Properties predicted by machine learning for real and hypothetical materials (not first-principles results).

- amorphous Ge₂₁Sb₁₁Se₆₈: ML-r2SCAN+rVV10 (remark: a learned potential made the glass) modulus of elasticity 15.2 GPa
- Sm₃Hf₂Ge₄(100) slab (#12): ML-r2SCAN surface energy 1.22 J m⁻²
- MnF₃ (manganese trifluoride) (#15), T = 300 K: ML-r2SCAN+U κ_L (isotopically pure) 4.6 W m-1 K-1
- β-(Al₀.₇₅Ga₀.₂₅)₂O₃–β-Ga₂O₃ heterointerface, (−201) orientation, at the in-plane lattice constant of β-Al₀.₅Ga₁.₅O₃: an ML model of a dielectric-dependent hybrid + SOC (remark: this method failed a lab check) valence-band offset (first layer minus the second layer) -0.38 eV
- RbAs₄O₆At (#191): ML-r2SCAN static dielectric constant 10.0
- amorphous Ge₂₃Se₃₂Te₄₅: ML-r2SCAN+rVV10 (remark: a learned potential made the glass) mass per unit volume 4.92 g cm⁻³
- Ti₂Mn₁₃CoPd₂ (#6): ML-PBEsol estimated electronic band gap 0.00 eV
- Li₄Ta₃Nb₉O₃₂(010) slab (#8), from the bulk band edges: ML-HSE06 ionization potential (IP) 8.21 eV
- Ba₈PdAs₂ (#12): ML-r2SCAN ħω_p 1.20 eV
- DyTiB₄(131) slab (#65): ML-r2SCAN electron work function 3.78 eV
- MnTi₃V₈O₂₈ (#148): ML-r2SCAN (remark: without LO-TO splitting) ω_max(Γ) 1065 cm⁻¹
- Sc₄AlZn₁₂Ga₃O₂₄ (#74), T = 300 K: ML-r2SCAN κ_L (isotopically pure) 9.5 W m-1 K-1
- TiNb(VO₄)₃ (#161): ML-r2SCAN (remark: without LO-TO splitting) ω_max(Γ) 1072 cm⁻¹
- MgCr₉CoCl₁₅F₇ (#1): ML-r2SCAN+U average electron effective mass 22.0 mₑ
- Ti₃Au in contact with amorphous ZrO₂: ML-r2SCAN (remark: a learned potential made the glass) unrelaxed interfacial separation energy per unit area 3.84 J m⁻²
- Rb2CuCoF6 (P1): ML-HSE06 ε_∞ 2.34